P63/mmc Hf(0001) on Fm-3m NaH(100) / ML-r2SCAN+rVV10 with HSE06 band edges (remark: this method failed a lab check) / n-type SBH: 0.95 eV
TiH2(101)/InP(110) stack / ML-r2SCAN+rVV10 with HSE06 band edges (remark: this method failed a lab check) / n-type SBH: 0.18 eV